These calculated values have been blurred a little, so none is exact

Formula & Space group & System & Functional & Remark & Result \\
\hline
monoclinic hafnium dioxide & P2_1/c & Li-Sc pair (Li_i–Sc_Hf) & approximate HSE06 & some electrons of Sc_Hf–Li_i(-1) may be the host's own; some electrons of Li_i(-1) may be the host's own & association energy (positive if bound) for Fermi level at the conduction band minimum 0.23 eV \\
BN (boron nitride) & F-43m & interstitial C (C_i) diffusion, zinc-blende, q=+2 & approximate HSE06 & - & energy barrier for three-dimensional migration 1.58 eV \\
diamond-cubic germanium & - & Li-Si pair (Li_i–Si_Ge) & approximate HSE06 & - & association energy (positive if bound) for neutral defects 0.1 eV \\
rutile (titania) & - & H-Ga pair (H_i–Ga_Ti) & approximate HSE06 & sensitive to the host's soft mode & association energy (positive if bound) for Fermi level at the host's own trapped electron's level 0.11 eV \\